MgBeSn2P4 (I-4), indium atom occupying a tin lattice site (In_Sn); ML-HSE (remark: further charges may be stable); transition level ε(+/0) measured from the VBM 0.06 eV
barium zirconium sulfide (Pnma), praseodymium atom occupying a barium lattice site (Pr_Ba); ML-r²SCAN+rVV10 with HSE06 band edges (remark: further charges may be stable; 4f levels left out); transition level ε(+/0) measured from the VBM 1.83 eV